Machine-learning estimates for materials that may not exist.

We ran ML-r2SCAN meta-GGA on As2LaNiPd (P4/nmm) and found that its plasma frequency is 3.59 eV.

We ran ML-r2SCAN meta-GGA on CdPtYb (Pnma) and found that its plasma frequency is 3.41 eV.

We ran ML-r2SCAN meta-GGA on AuPdPt3 (I-42m) and found that its plasma frequency is 4.98 eV.

When CaIn18Sc2Y15 (Immm) is calculated with ML-r2SCAN meta-GGA, the plasma frequency is 2.73 eV.

When Cu3O12V4 (P-1) is calculated with ML-r2SCAN+U, the plasma frequency is 0.69 eV.

We ran ML-r2SCAN meta-GGA on C2GaMo4Si (P-6m2) and found that its plasma frequency is 4.86 eV.

When CrMgZr (P4/nmm) is calculated with ML-r2SCAN meta-GGA, the plasma frequency is 3.13 eV.

When BaCa2Ag12P6 (I4mm) is calculated with ML-r2SCAN meta-GGA, the plasma frequency is 1.87 eV.

We ran ML-r2SCAN+rVV10 on Nb4SbTe (P21/m) and found that its plasma frequency is 2.94 eV.

When Ag5Pd6Sn (Immm) is calculated with ML-r2SCAN meta-GGA, the plasma frequency is 5.58 eV.

We ran ML-r2SCAN meta-GGA on Y4Pd3Al (Pmm2) and found that its plasma frequency is 3.26 eV.

When NiPdSi (P21/m) is calculated with ML-r2SCAN meta-GGA, the plasma frequency is 4.09 eV.

When Co2MgNb (P4/mmm) is calculated with ML-r2SCAN meta-GGA, the plasma frequency is 3.21 eV.

When Ba6LiNi2Ag2Pd4Pt12 (P4/mmm) is calculated with ML-r2SCAN meta-GGA, the plasma frequency is 2.80 eV.

We ran ML-r2SCAN+rVV10 on Bi2Ga2Se5 (P-3m1) and found that its plasma frequency is 1.53 eV.

We ran ML-r2SCAN+U on Rb2Cu3NiF12 (P63/mmc) and found that its plasma frequency is 0.87 eV.